Estimates, from a fitted model

The ML-estimated polycrystalline bulk modulus of Si2SrY2 is generally given as 61 GPa.
The ML-estimated polycrystalline bulk modulus of Au1.5Hf0.5F2.5 is generally given as 59 GPa.
The ML-estimated polycrystalline bulk modulus of Al67Cu19.8W13.2 is generally given as 145 GPa.
The ML-estimated polycrystalline bulk modulus of As1 Na1 Ni1 is generally given as 38.6 GPa.
The ML-estimated polycrystalline bulk modulus of C1 Fe2 Ge1 is generally given as 185 GPa.
The ML-estimated polycrystalline bulk modulus of V0.4Mo0.6O2 is generally given as 110 GPa.
The ML-estimated polycrystalline bulk modulus of B2 Ge2 Y1 (P4/mbm, No. 127) is generally given as 107 GPa.
The ML-estimated polycrystalline bulk modulus of SrGd2Se4 is generally given as 55 GPa.
The ML-estimated polycrystalline bulk modulus of Eu3 Pr2 Pt6 S12 is generally given as 95 GPa.
The ML-estimated polycrystalline bulk modulus of Br1 Cr1 Te1 is generally given as 22.1 GPa.
The ML-estimated polycrystalline bulk modulus of C5 Ce1 Co1 is generally given as 144 GPa.